Surrogate-model predictions

{"compound": "rhombohedral LaAlO3", "system": "Sn_i, q = +2", "method": "surrogate r2SCAN", "hopping barrier for long-range diffusion [eV]": 1.48}
{"compound": "InP", "space_group": "F-43m", "system": "interstitial C atom carrying total charge +4, zinc-blende", "method": "estimated r2SCAN", "migration barrier [eV]": 1.71}
{"compound": "CaF2", "system": "interstitial Sn atom in charge state +2, fluorite-type", "method": "ML-estimated r2SCAN", "migration enthalpy [eV]": 1.7}
{"compound": "zinc-blende ZnS", "system": "Zn-site Y with an adjacent Zn vacancy in the -1 charge state", "method": "surrogate r2SCAN", "migration enthalpy [eV]": 1.57}
{"compound": "ZrO2", "space_group": "P21/c", "system": "Ru in interstitial configuration, q = 0, monoclinic", "method": "ML-estimated r2SCAN", "migration enthalpy [eV]": 2.56}
{"compound": "BAs", "system": "vacancy-mediated Be_B (V_B partner) in charge state -4, zinc-blende", "method": "surrogate HSE06", "kinetic barrier to long-range diffusion [eV]": 3.43}
{"compound": "GaN", "space_group": "P63mc", "system": "S migration by the interstitial mechanism, wurtzite, charge -2", "method": "estimated r2SCAN", "migration barrier [eV]": 1.27}
{"compound": "zinc-blende ZnSe", "system": "0 state of mobile interstitial Pt", "method": "ML-estimated r2SCAN", "migration barrier [eV]": 0.67}
{"compound": "HfZrO4", "system": "+5 state of Ta_int, ordered ferroelectric", "method": "ML-r2SCAN", "migration enthalpy [eV]": 2.46}
{"compound": "HfO2", "space_group": "Pca21", "system": "Te migration by the interstitial mechanism, polar orthorhombic, charge 0", "method": "ML-r2SCAN", "migration barrier [eV]": 1.14}
{"compound": "germanium", "system": "interstitial P atom in the -1 charge state", "method": "surrogate r2SCAN", "migration barrier [eV]": 0.66}
{"compound": "Cu2O", "space_group": "Pn-3m", "system": "+2 state of interstitially diffusing Ta, cuprite", "method": "ML-estimated HSE06", "long-range migration barrier [eV]": 0.87}
{"compound": "MgO", "system": "-1 state of P_O–V_O pair, rock-salt", "method": "ML-estimated r2SCAN", "migration barrier [eV]": 4.9}
{"compound": "rhombohedral LiTaO3", "system": "W_int [+2]", "method": "estimated r2SCAN", "migration barrier [eV]": 1.98}
{"compound": "C", "system": "Si_i in the +2 charge state, diamond-cubic", "method": "ML-HSE06", "diffusion barrier [eV]": 2.09}
{"compound": "BeO", "space_group": "P63mc", "system": "S migration by the interstitial mechanism, wurtzite, charge +2", "method": "ML-predicted r2SCAN", "migration barrier [eV]": 2.24}